Estimates, from a fitted model

# ML-estimated mean atomic volume [Å³]; ML-estimated highest optical phonon frequency [cm⁻¹]
Y4Ir7P6 | 16.08 420
Ga6ICl2O5 | 19.17 780
Fe2Mo3C15O15 | 16.12 2000
Cs0.1Rb0.9Nb6InCl18 | 23.9 430
TmNi4Al | 13.71 370
Li3GdTl2O6 | 12.16 580
NaLaSiP2H4O7 | 11.94 2300
CsKTiO3 | 18.33 790